Q: What does ML-r²SCAN give for ThAgYTe4 (space group P21/m)?
A: The hole eff. mass is 0.48 mₑ.

Task: estimate the ML-r²SCAN result for H in W at 450 K.
Answer: intergranular segregation free energy -1.46 eV

Task: estimate the ML model of the study of a defect (r2SCAN, against HSE06's band edges, with one trapped carrier's self-interaction removed) result for the point defect Ti_{Zr} in ZrBa2O4 (space group I4/mmm) (remark: further charges may be stable).
Answer: mid-gap defect formation energy in the most favourable chemical-potential limit 0.18 eV

Q: What does ML-r²SCAN give for Bi and O on each other's sites in Bi2O3 (space group P62) (charge: 0)?
A: The formation energy of a close antisite pair is 4.64 eV.

Task: estimate the ML-r2SCAN with hybrid band edges result for the 4H-SiC–Sc0.5Si0.5N1.17 interface (remark: a learned potential made the glass; this method failed a lab check).
Answer: conduction-band offset (insulator minus the semiconductor) 0.55 eV

Q: What does ML-r2SCAN+D4 give for Ba8Bi4SbP3Ir4 (space group P3m1)?
A: The modulus of elasticity in shear is 20.1 GPa.

Task: estimate the ML-r2SCAN+rVV10 result for Sm2O2S(0001) grown on Cu2ZnGeSe4(101) (remark: this method failed a lab check).
Answer: separation work 0.61 J m-2

Q: What does ML-r²SCAN give for a-Te0.44Ga0.26Se0.17Cu0.13 (remark: a learned potential made the glass)?
A: The total dielectric constant (electronic + ionic) is 17.6.